Estimates, from a fitted model

ML-estimated lattice parameter c [Å]
ErAl8SiAu4 (I4/mmm), 20.57
rhombohedral C3ClH3KN3O3 (R3m), 10.76
Ag1.4Ga1.6 (P-62m), 6.25
ClErO4Y2 (P4/mmm), 10.25
hexagonal LuZnSi (P6/mmm), 5.51
BaCa4 (P63/mmc), 10.17
tetragonal YMn4In8 (I4/mmm), 5.75
hexagonal HoCrSi (P-62m), 5.59
tetragonal GaV2Ni10 (I4/mmm), 8.45
tetragonal Pr3Ni29Si4B10 (P4/nmm), 7.45
rhombohedral Al3Dy4LuO12 (R32), 12.81
tetragonal Pr2SbN (P4/nmm), 9.67
BaMoS3 (P63/mmc), 8.62
CaPb3Ge2O6 (P-3m1), 9.95
trigonal Ho7W6Sn23 (P-3m1), 7.16
tetragonal PSeGe (P4/nmm), 11.38